{"compound": "TaGe2(0001) [P6_222]/WC(11-20) [P-6m2], fit 4", "method": "ML-r²SCAN+rVV10", "remark": "this method failed a lab check", "separation work [J/m^2]": 4.21}
{"compound": "K2 S6 U1 Y2", "space_group": "P-1", "system": "sulfur on the yttrium site (SY)", "method": "ML-r²SCAN with HSE06 band edges", "remark": "further charges may be stable", "E(+1/0) - E_VBM [eV]": 0.72}
{"compound": "CrP2/AlGaN2(0001) Schottky contact", "method": "ML-DFT (r2SCAN)", "interface energy per unit area [J/m^2]": 1.71}
{"compound": "Rh3 Sn1", "space_group": "Pmmm", "method": "ML-DFT (r2SCAN)", "rigidity modulus [GPa]": 88}
{"compound": "ErGa2 on N-terminated diamond(001)", "method": "ML-r²SCAN with HSE06 band edges", "remark": "this method failed a lab check; 4f levels left out", "electron barrier height [eV]": 3.42}
{"compound": "Cu1 Ni1 Pd1 Pt1(021) surface", "space_group": "Cmcm", "method": "ML-DFT (r2SCAN)", "vacuum work function [eV]": 4.80}
{"compound": "RuAl/AlGaN2(000-1) Schottky contact", "method": "ML-DFT (r2SCAN)", "interface energy per unit area [J/m^2]": 2.29}
{"compound": "CsNi(PO4)2", "space_group": "R32", "method": "ML-r²SCAN+U", "compression modulus [GPa]": 59}
{"compound": "Au3 Ga1 O4", "space_group": "P-1", "method": "ML-DFT (r2SCAN)", "remark": "without LO-TO splitting", "ω_max(Γ) [1/cm]": 671}
{"compound": "Ag1 Cu1 F8 Pd2", "space_group": "C2/m", "method": "ML-r²SCAN+U", "estimated band gap E_g [eV]": 0.04}
{"compound": "As8 Ba1 F6 Ge1 O12(001) surface", "space_group": "P2/m", "method": "ML-DFT (r2SCAN)", "ionization potential (IP) [eV]": 6.46}
{"compound": "HfRh on Ga2AsP(001)", "method": "ML-DFT (r2SCAN)", "interface energy per unit area [J/m^2]": 0.47}